Machine-learning estimates, not calculations

- tetragonal CuAl2(110)/rhombohedral Zr3O(0001): ML-predicted r2SCAN+rVV10 work of separation 3.4 J/m²
- orthorhombic Cu2SnTe3(101)/fcc Ni(100): ML-predicted r2SCAN+rVV10 work of separation 2.4 J/m²
- Ti(0001) on TiB(101) (FeB type): ML-predicted r2SCAN+rVV10 (remark: this method has passed no lab check, and failed one on pairs that react) work of separation 5.2 J/m²
- P63/mmc MoSe2(0001) on Fm-3m K2Te(110): ML-predicted r2SCAN+rVV10 work of separation 0.3 J/m²